Pb₄NiS₄ [P4̄3m], at T = 300 K | ML-r²SCAN+rVV10 | median free path (heat carriers): 8.5 nm